| formula | space group | case | method | remark | result |
|---|---|---|---|---|---|
| CsAg5Te3 | P42/mnm, No. 136 | substitutional Sb on the Te site (Sb_Te), defect formation energy minimized over growth conditions | ML-r2SCAN+rVV10 with HSE06 band edges | further charges may be stable | formation energy ΔEf with the Fermi level at the center of the bandgap 0.65 eV |
| HoSbSe3 | P2/m, No. 10 | Se-site vacancy (V_Se), defect formation energy minimized over growth conditions | ML-r2SCAN+rVV10 with HSE06 band edges | further charges may be stable | formation energy ΔEf with the Fermi level at the center of the bandgap 1.81 eV |
| wurtz-stannite Ag2ZnSiS4 | - | substitutional As on the Si site (As_Si), defect formation energy minimized over growth conditions | ML-r2SCAN with HSE06 band edges | further charges may be stable | formation energy ΔEf with the Fermi level at the center of the bandgap 1.04 eV |
| YCuOTe | P31m, No. 157 | substitutional Sc on the Y site (Sc_Y), defect formation energy minimized over growth conditions | ML-r2SCAN with HSE06 band edges | further charges may be stable | formation energy ΔEf with the Fermi level at the center of the bandgap 0.38 eV |
| Rb2Ge4O7 | P-3m1 | Ge vacancy, in the growth that favours it most | ML-r2SCAN with HSE06 band edges | further charges may be stable | formation energy ΔEf with the Fermi level at the center of the bandgap 4.23 eV |
| Hf2TiN4 | I-42d | Co on Ti's site | an ML model of the study of a defect (r2SCAN, against HSE06's band edges) | further charges may be stable | E_f(defect) at EF = (EV + EC)/2 for the most favorable chemical potentials 2.54 eV |
| Ba2CaP2 | Ibam, No. 72 | P interstitial (P_i), defect formation energy minimized over growth conditions | ML-r2SCAN+rVV10 with HSE06 band edges | further charges may be stable | formation energy ΔEf with the Fermi level at the center of the bandgap 1.27 eV |
| BeZnGe2As4 | I-4, No. 82 | substitutional Bi on the Zn site (Bi_Zn), defect formation energy minimized over growth conditions | ML-r2SCAN with HSE06 band edges | further charges may be stable | formation energy ΔEf with the Fermi level at the center of the bandgap 1.84 eV |
| Ga6Si5 | R-3c, No. 167 | Si on the Ga site (Si_Ga), defect formation energy minimized over growth conditions | ML-r2SCAN with HSE06 band edges | further charges may be stable | formation energy ΔEf with the Fermi level at the center of the bandgap 0.68 eV |
| Tl5SnSb3Te | P1, No. 1 | interstitial H atom (H_i) | an ML model of the study of a defect (r2SCAN+rVV10, against HSE06's band edges) | further charges may be stable | E_f(defect) at EF = (EV + EC)/2 for the most favorable chemical potentials 1.24 eV |
| MgCd3Te4 | P-4m2 | Te on Cd's site, in the growth that favours it most | ML-r2SCAN+rVV10 with HSE06 band edges | further charges may be stable | formation energy ΔEf with the Fermi level at the center of the bandgap 1.57 eV |
| Cu2CdGeSe4 | I-42m, No. 121 | interstitial H atom (H_i) | an ML model of the study of a defect (r2SCAN, against HSE06's band edges) | further charges may be stable | E_f(defect) at EF = (EV + EC)/2 for the most favorable chemical potentials 1.53 eV |
| Cs3Sc3Ge2Te3Se7 | R-3c, No. 167 | interstitial Si atom (Si_i) | an ML model of the study of a defect (r2SCAN, against HSE06's band edges) | further charges may be stable | E_f(defect) at EF = (EV + EC)/2 for the most favorable chemical potentials 2.27 eV |
| CaTiO3 | Pnma, No. 62 | substitutional Nb on the Ti site (Nb_Ti), defect formation energy minimized over growth conditions | ML-r2SCAN with HSE06 band edges | further charges may be stable | formation energy ΔEf with the Fermi level at the center of the bandgap -1.04 eV |
| kesterite Cu2ZnGeTe4 | - | substitutional Fe on the Cu site (Fe_Cu), defect formation energy minimized over growth conditions | ML-r2SCAN+rVV10 with HSE06 band edges | further charges may be stable | formation energy ΔEf with the Fermi level at the center of the bandgap 0.64 eV |
| BaAlF5 | P21/c, No. 14 | substitutional Cr on the Al site (Cr_Al), defect formation energy minimized over growth conditions | ML-r2SCAN with HSE06 band edges | further charges may be stable | formation energy ΔEf with the Fermi level at the center of the bandgap -0.08 eV |
| Li4HgP2 | Cc, No. 9 | substitutional Mg on the Li site (Mg_Li), defect formation energy minimized over growth conditions | ML-r2SCAN with HSE06 band edges | further charges may be stable | formation energy ΔEf with the Fermi level at the center of the bandgap 0.52 eV |
| TbInTe3 | Cmc21 | interstitial Te, in the growth that favours it most | ML-r2SCAN+rVV10 with HSE06 band edges | further charges may be stable | formation energy ΔEf with the Fermi level at the center of the bandgap 1.31 eV |
| Bi2O2(SO4) | C2/c, No. 15 | interstitial H atom (H_i) | an ML model of the study of a defect (r2SCAN, against HSE06's band edges) | further charges may be stable | E_f(defect) at EF = (EV + EC)/2 for the most favorable chemical potentials 0.71 eV |
| Ga4BSb2P3 | P31, No. 144 | P-site vacancy (V_P), defect formation energy minimized over growth conditions | ML-r2SCAN+rVV10 with HSE06 band edges | further charges may be stable | formation energy ΔEf with the Fermi level at the center of the bandgap 2.03 eV |
| ZnBiPS | R3m, No. 160 | Zn-site vacancy (V_Zn), defect formation energy minimized over growth conditions | ML-r2SCAN+rVV10 with HSE06 band edges | further charges may be stable | formation energy ΔEf with the Fermi level at the center of the bandgap 0.78 eV |
| CdZnSe2 | Pmn21, No. 31 | substitutional Cl on the Se site (Cl_Se), defect formation energy minimized over growth conditions | ML-r2SCAN+rVV10 with HSE06 band edges | further charges may be stable | formation energy ΔEf with the Fermi level at the center of the bandgap 0.13 eV |
| AgIn2AsS2 | I-4m2, No. 119 | substitutional N on the As site (N_As), defect formation energy minimized over growth conditions | ML-r2SCAN+rVV10 with HSE06 band edges | further charges may be stable | formation energy ΔEf with the Fermi level at the center of the bandgap 2.24 eV |
| Al3O3N | R-3m, No. 166 | substitutional Cd on the Al site (Cd_Al), defect formation energy minimized over growth conditions | ML-r2SCAN with HSE06 band edges | further charges may be stable | formation energy ΔEf with the Fermi level at the center of the bandgap 2.63 eV |
| In2Nb3Cl9 | C2/m, No. 12 | Nb-site vacancy (V_Nb), defect formation energy minimized over growth conditions | ML-r2SCAN+rVV10 with HSE06 band edges | further charges may be stable | formation energy ΔEf with the Fermi level at the center of the bandgap 1.90 eV |
| Ba4Nb2TeO12 | R3m | Er on Ba's site, in the growth that favours it most | ML-r2SCAN with HSE06 band edges | further charges may be stable | formation energy ΔEf with the Fermi level at the center of the bandgap 1.16 eV |
| InGa3P4 | P-43m | Cr on In's site, in the growth that favours it most | ML-r2SCAN with HSE06 band edges | further charges may be stable | formation energy ΔEf with the Fermi level at the center of the bandgap 1.47 eV |
| K2Y4Sn2S11 | P4/ncc | Cl on S's site | an ML model of the study of a defect (r2SCAN+rVV10, against HSE06's band edges) | further charges may be stable | E_f(defect) at EF = (EV + EC)/2 for the most favorable chemical potentials 0.41 eV |
| CaZrO3 | Pnma, No. 62 | substitutional Na on the Ca site (Na_Ca), defect formation energy minimized over growth conditions | ML-r2SCAN with HSE06 band edges | further charges may be stable | formation energy ΔEf with the Fermi level at the center of the bandgap -0.31 eV |
| MgMoO4·H2O | P-1, No. 2 | substitutional Ce on the Mg site (Ce_Mg), defect formation energy minimized over growth conditions | ML-r2SCAN with HSE06 band edges | further charges may be stable | formation energy ΔEf with the Fermi level at the center of the bandgap 1.02 eV |
| InGaP2 | P-4m2, No. 115 | substitutional Sr on the In site (Sr_In), defect formation energy minimized over growth conditions | ML-r2SCAN with HSE06 band edges | further charges may be stable | formation energy ΔEf with the Fermi level at the center of the bandgap 2.33 eV |
| CuP10 | P-1, No. 2 | substitutional Ge on the P site (Ge_P), defect formation energy minimized over growth conditions | ML-r2SCAN+rVV10 with HSE06 band edges | further charges may be stable | formation energy ΔEf with the Fermi level at the center of the bandgap 0.61 eV |